Within ML-r2SCAN+rVV10, amorphous Co74B22Ti4 oxide (remark: a learned potential made the glass) is found to have a ΔE$_{form}$ of -1.88 eV atom⁻¹.
amorphous Si56Fe44 oxynitride with 25% N was studied in ML-r2SCAN+rVV10 (remark: a learned potential made the glass), where its ΔE$_{form}$ equals -2.12 eV atom⁻¹.
Within ML-r2SCAN+rVV10, WO$_{3}$-Ta$_{2}$O$_{5}$-SiO$_{2}$ glass (molar ratio 71.3:14.9:13.8) (remark: a learned potential made the glass) is found to have a ΔE$_{form}$ of -2.48 eV atom⁻¹.
Within ML-r²SCAN, glassy Co$_{82}$Mo$_{8}$Ta$_{6}$C$_{4}$ (remark: a learned potential made the glass) is found to have a ΔE$_{form}$ of 0.17 eV atom⁻¹.
Within ML-r²SCAN, glassy Ni$_{90}$P$_{10}$ (remark: a learned potential made the glass) is found to have a ΔE$_{form}$ of -0.04 eV atom⁻¹.
Within ML-r2SCAN+rVV10, Al$_{2}$O$_{3}$-P$_{2}$O$_{5}$-ZrO$_{2}$ glass (molar ratio 58.9:19.6:21.4) (remark: a learned potential made the glass) is found to have a ΔE$_{form}$ of -3.09 eV atom⁻¹.
Ga$_{2}$O$_{3}$-ZnO-Al$_{2}$O$_{3}$ glass (molar ratio 42.4:48.5:9.1) was studied in ML-r2SCAN+rVV10 (remark: a learned potential made the glass), where its ΔE$_{form}$ equals -2.04 eV atom⁻¹.
Within ML-r2SCAN+rVV10, amorphous La55Au37Zn8 oxide (remark: a learned potential made the glass) is found to have a ΔE$_{form}$ of -2.62 eV atom⁻¹.
amorphous In52P11S16Te21 was studied in ML-r2SCAN+rVV10 (remark: a learned potential made the glass), where its ΔE$_{form}$ equals -0.30 eV atom⁻¹.
Within ML-r2SCAN+rVV10, Se$_{43}$Ge$_{29}$La$_{28}$ glass (remark: a learned potential made the glass) is found to have a ΔE$_{form}$ of -1.15 eV atom⁻¹.
glassy Co$_{56}$Fe$_{31}$P$_{13}$ was studied in ML-r²SCAN (remark: a learned potential made the glass), where its ΔE$_{form}$ equals -0.06 eV atom⁻¹.
Within ML-r²SCAN, glassy Zr$_{53}$Ca$_{29}$P$_{18}$ (remark: a learned potential made the glass) is found to have a ΔE$_{form}$ of -0.33 eV atom⁻¹.
SnO$_{2}$-In$_{2}$O$_{3}$-Al$_{2}$O$_{3}$ glass (molar ratio 76.5:11.7:11.7) was studied in ML-r2SCAN+rVV10 (remark: a learned potential made the glass), where its ΔE$_{form}$ equals -2.00 eV atom⁻¹.
Within ML-r²SCAN, glassy Ti$_{46}$Fe$_{34}$B$_{13}$C$_{7}$ (remark: a learned potential made the glass) is found to have a ΔE$_{form}$ of -0.14 eV atom⁻¹.
Within ML-r2SCAN+rVV10, Bi$_{2}$O$_{3}$-Ta$_{2}$O$_{5}$-GeO$_{2}$ glass (molar ratio 50.9:34.3:14.8) (remark: a learned potential made the glass) is found to have a ΔE$_{form}$ of -2.15 eV atom⁻¹.
Within ML-r2SCAN+rVV10, amorphous Sn53Zr28Ge10Co9 oxide (remark: a learned potential made the glass) is found to have a ΔE$_{form}$ of -2.28 eV atom⁻¹.
Within ML-r2SCAN+rVV10, amorphous Ba36Ti31Te17Sr16 oxide (remark: a learned potential made the glass) is found to have a ΔE$_{form}$ of -2.93 eV atom⁻¹.
Within ML-r2SCAN+rVV10, SiO$_{2}$-SnO$_{2}$-Al$_{2}$O$_{3}$ glass (molar ratio 81.6:16.3:2) (remark: a learned potential made the glass) is found to have a ΔE$_{form}$ of -2.73 eV atom⁻¹.
glassy Fe$_{62}$Hf$_{16}$B$_{15}$Sr$_{7}$ was studied in ML-r²SCAN (remark: a learned potential made the glass), where its ΔE$_{form}$ equals 0.05 eV atom⁻¹.
amorphous Ag12In5Se48Te35 was studied in ML-r2SCAN+rVV10 (remark: a learned potential made the glass), where its ΔE$_{form}$ equals 0.01 eV atom⁻¹.
SnO$_{2}$-Al$_{2}$O$_{3}$-SiO$_{2}$-GeO$_{2}$ glass (molar ratio 49.1:19.8:21.6:9.6) was studied in ML-r2SCAN+rVV10 (remark: a learned potential made the glass), where its ΔE$_{form}$ equals -2.37 eV atom⁻¹.
Si$_{0.5}$Al$_{0.35}$B$_{0.15}$O$_{0.79}$N$_{0.64}$ glass was studied in ML-r2SCAN+rVV10 (remark: a learned potential made the glass), where its ΔE$_{form}$ equals -2.07 eV atom⁻¹.
Within ML-r2SCAN+rVV10, amorphous Ta47Y28Ti25 oxide (remark: a learned potential made the glass) is found to have a ΔE$_{form}$ of -3.35 eV atom⁻¹.
C$_{0.8}$H$_{0.2}$ glass (1.988 g/cm3) was studied in ML-r2SCAN+rVV10 (remark: a learned potential made the glass), where its ΔE$_{form}$ equals 0.38 eV atom⁻¹.
Within ML-r2SCAN+rVV10, La$_{2}$O$_{3}$-HfO$_{2}$-ZrO$_{2}$-Al$_{2}$O$_{3}$ glass (molar ratio 21.9:34.4:33.1:10.6) (remark: a learned potential made the glass) is found to have a ΔE$_{form}$ of -3.67 eV atom⁻¹.
Within ML-r²SCAN, amorphous Fe80Ta20 (remark: a learned potential made the glass) is found to have a ΔE$_{form}$ of 0.13 eV atom⁻¹.
amorphous Sn61Zr39 oxide was studied in ML-r2SCAN+rVV10 (remark: a learned potential made the glass), where its ΔE$_{form}$ equals -2.48 eV atom⁻¹.
Within ML-r2SCAN+rVV10, Se$_{73}$Zn$_{19}$As$_{8}$ glass (remark: a learned potential made the glass) is found to have a ΔE$_{form}$ of -0.19 eV atom⁻¹.
Within ML-r2SCAN+rVV10, HfO$_{2}$-Ta$_{2}$O$_{5}$ glass (molar ratio 96.9:3.1) (remark: a learned potential made the glass) is found to have a ΔE$_{form}$ of -3.70 eV atom⁻¹.
Within ML-r2SCAN+rVV10, amorphous Ge39Te49Ga12 (remark: a learned potential made the glass) is found to have a ΔE$_{form}$ of -0.03 eV atom⁻¹.
amorphous Si60Y40 oxynitride with 54% N was studied in ML-r2SCAN+rVV10 (remark: a learned potential made the glass), where its ΔE$_{form}$ equals -2.29 eV atom⁻¹.
Within ML-r2SCAN+rVV10, amorphous Mn84Bi16 oxide (remark: a learned potential made the glass) is found to have a ΔE$_{form}$ of -1.64 eV atom⁻¹.